Machine-learning estimates, not calculations

Task: estimate the estimated r2SCAN+rVV10 result for R-3m Bi(01-12) on Fm-3m TiN(100).
Answer: work of separation 0.83 J/m²

Q: What does estimated r2SCAN+rVV10 give for F-43m BP(100) on P-6m2 GaSe(0001)?
A: The work of separation is 0.26 J/m².

Task: estimate the estimated r2SCAN+rVV10 result for P4/nmm Ta2Se(001) on R3m CsGeI3(11-20) (remark: this method failed a lab check: work of separation).
Answer: work of separation 0.23 J/m²

Task: estimate the estimated r2SCAN+rVV10 result for Fm-3m Al(100) on P-421m AgYTe2(101) (remark: this method failed a lab check: work of separation).
Answer: work of separation 0.84 J/m²

Task: estimate the estimated r2SCAN+rVV10 result for Ag(111) in contact with Si-ended W5Si3(110) (remark: this method has passed no lab check, and failed one on pairs that react).
Answer: work of separation 2.07 J/m²

Task: estimate the estimated r2SCAN+rVV10 result for hexagonal Nb3S4(11-20)/body-centered cubic Li(100).
Answer: work of separation 1.83 J/m²

Q: What does estimated r2SCAN+rVV10 give for tetragonal CdSnAs2(100)/rhombohedral CuGaO2(01-12)?
A: The work of separation is 0.55 J/m².

Task: estimate the estimated r2SCAN+rVV10 result for trigonal Pr2O2S(0001)/orthorhombic YAlO3(110).
Answer: work of separation 1.22 J/m²

Task: estimate the estimated r2SCAN+rVV10 result for P63/mmc BaAgP(0001) on I4122 CdAs2(100).
Answer: work of separation 1.61 J/m²

Task: estimate the estimated r2SCAN+rVV10 result for MgCu2-type ScNi2(111)/cubic YPd3(110).
Answer: work of separation 4.04 J/m²

Q: What does estimated r2SCAN+rVV10 give for I4/mcm Co2B(101) on Fm-3m PbF2(110) (remark: this method failed a lab check: work of separation)?
A: The work of separation is 1.01 J/m².

Task: estimate the estimated r2SCAN+rVV10 result for rhombohedral Bi(0001)/hexagonal WC(10-11).
Answer: work of separation 1.63 J/m²

Task: estimate the estimated r2SCAN+rVV10 result for P63/mmc C(0001) on P-3m1 TiSe2(0001).
Answer: work of separation 0.43 J/m²

Q: What does estimated r2SCAN+rVV10 give for hexagonal MoSe2(0001)/rhombohedral ScCl3(0001)?
A: The work of separation is 0.25 J/m².

Task: estimate the estimated r2SCAN+rVV10 result for cubic TiIr3(110)/orthorhombic Ta5B6(010).
Answer: work of separation 5.83 J/m²

Q: What does estimated r2SCAN+rVV10 give for cubic CoGa(111)/TiSi2(001) (Fddd)?
A: The work of separation is 4.2 J/m².

Q: What does estimated r2SCAN+rVV10 give for hexagonal TiB2(10-12)/tetragonal Mo3B2(100)?
A: The work of separation is 4.95 J/m².

Q: What does estimated r2SCAN+rVV10 give for hexagonal Pt2B(10-10)/rhombohedral CaSnF6(01-12) (remark: this method failed a lab check: work of separation)?
A: The work of separation is 0.64 J/m².

Q: What does estimated r2SCAN+rVV10 give for P-4m2 HgCdTe2(100) [zincblende (110)] on F-43m BN(110)?
A: The work of separation is 0.27 J/m².

Task: estimate the estimated r2SCAN+rVV10 result for P63/mmc Pt2B(0001) on Pnma IrSi(101).
Answer: work of separation 3.15 J/m²

Q: What does estimated r2SCAN+rVV10 give for trigonal Ta2C(0001)/TiSi2(010) (Cmcm)?
A: The work of separation is 4.67 J/m².

Task: estimate the estimated r2SCAN+rVV10 result for Fm-3m Rh(110) on I41/a BaMoO4(112) (remark: this method failed a lab check: work of separation).
Answer: work of separation 1.17 J/m²

Task: estimate the estimated r2SCAN+rVV10 result for P-3m1 BaMg2As2(10-11) on P-3m1 CaMg2N2(10-11).
Answer: work of separation 0.93 J/m²

Task: estimate the estimated r2SCAN+rVV10 result for face-centered cubic Al(100)/TiO2(101) (I41/amd) (remark: this method failed a lab check: work of separation).
Answer: work of separation 0.95 J/m²

Q: What does estimated r2SCAN+rVV10 give for orthorhombic CrB(010)/orthorhombic Nb2B3(010)?
A: The work of separation is 4.55 J/m².

Q: What does estimated r2SCAN+rVV10 give for cubic VN(100)/hexagonal LaSeF(10-10) (remark: this method failed a lab check: work of separation)?
A: The work of separation is 0.69 J/m².

Q: What does estimated r2SCAN+rVV10 give for C54 RuAl2(001)/rhombohedral BaTiO3(11-20)?
A: The work of separation is 1.17 J/m².

Q: What does estimated r2SCAN+rVV10 give for I4/mmm WSi2(101) on R-3m HgIn(10-14)?
A: The work of separation is 1.68 J/m².

Q: What does estimated r2SCAN+rVV10 give for P-62m Pt2Ge(11-21) on Cmcm ScGe(001)?
A: The work of separation is 3.15 J/m².

Q: What does estimated r2SCAN+rVV10 give for Cu(001) on LiF(001) (rock salt structure) (remark: this method failed a lab check: a work of adhesion's change between two substrates)?
A: The work of separation is 0.37 J/m².

Q: What does estimated r2SCAN+rVV10 give for 4H SiC(11-20)/tetragonal RbAlF4(001)?
A: The work of separation is 0.23 J/m².

Q: What does estimated r2SCAN+rVV10 give for I4/m Nb5Te4(110) on P63mc AlN(11-20) (remark: this method failed a lab check: work of separation)?
A: The work of separation is 0.88 J/m².